Values estimated by a neural network (not simulated directly):

[ML-r2SCAN+rVV10] CsRbCu2As2S8 (P21/c): heat of formation = -0.53 eV atom⁻¹